Neural-network predictions.

ML-r²SCAN+rVV10 run on Y₂Te₂Se (space group #72), temperature: 300 finished: isotopically pure average lattice thermal conductivity at 300 K (r2SCAN, BTE) = 1.58 W/m·K
ML-r²SCAN+U run on Ca₄Co₄As₆P₆O₃₅ (space group #159), at 300 K finished: kL (no isotope scattering) = 1.73 W/m·K
ML-r2SCAN run on MgP2N4 (space group P-1), temperature: 300 finished: isotopically pure average lattice thermal conductivity at 300 K (r2SCAN, BTE) = 21.6 W/m·K
ML-r2SCAN run on Na₂Mg₂Ge₅O₁₃ (space group #12), temperature: 300 finished: isotopically pure average lattice thermal conductivity at 300 K (r2SCAN, BTE) = 2.72 W/m·K
ML-r²SCAN+rVV10 run on As₂Te₂Se (space group #2), at 300 K finished: kL (no isotope scattering) = 0.97 W/m·K
ML-r2SCAN run on C4H32Ca3O26P2 (space group P-1), at 300 K finished: kL (no isotope scattering) = 1.59 W/m·K
ML-r2SCAN run on ZnBe₂Te₃ (space group #36), temperature: 300 finished: isotopically pure average lattice thermal conductivity at 300 K (r2SCAN, BTE) = 20.4 W/m·K
ML-r2SCAN run on ZrGe₃N₆ (space group #43), temperature: 300 finished: isotopically pure average lattice thermal conductivity at 300 K (r2SCAN, BTE) = 10.3 W/m·K
ML-r²SCAN+rVV10 run on AgCdInS₃ (space group #122), temperature: 300 finished: isotopically pure average lattice thermal conductivity at 300 K (r2SCAN, BTE) = 0.92 W/m·K
ML-r²SCAN+U+rVV10 run on TlFeBr₃ (space group #62), at 300 K finished: kL (no isotope scattering) = 0.68 W/m·K
ML-r²SCAN+U run on RbAcCoO4 (space group P21/m), at 300 K finished: kL (no isotope scattering) = 1.48 W/m·K
ML-r2SCAN run on C₆H₁₂ClCuNO₅ (space group #14) finished: isotopically pure average lattice thermal conductivity at 300 K (r2SCAN, BTE) = 1.23 W/m·K
ML-r2SCAN run on Sr₃MgPdO₆ (space group #167) finished: isotopically pure average lattice thermal conductivity at 300 K (r2SCAN, BTE) = 5.7 W/m·K
ML-r2SCAN run on Mg2ScSbO6 (space group R3) finished: isotopically pure average lattice thermal conductivity at 300 K (r2SCAN, BTE) = 12.5 W/m·K
ML-r²SCAN+rVV10 run on SbAsSe3 (space group Pnma), at 300 K finished: kL (no isotope scattering) = 1.04 W/m·K
ML-r²SCAN+U run on CaAlTi(AsO₄)₃ (space group #9), at 300 K finished: kL (no isotope scattering) = 1.97 W/m·K